Estimated by a model fitted to DFT

formula, symmetry, system, theory, binding energy of the complex for Co_i²⁺ + Li_i⁺ → (Co_i–Li_i)³⁺ (energy cost of separating the pair) [eV]
monoclinic HfO2, "P21/c, no. 14", cobalt interstitial paired with a lithium interstitial, ML-predicted HSE06, -0.34